ML-DFT-r2SCAN gives CFe3O2V2 (No. 164) a size of the spin polarisation at Fermi level of 18.2 %.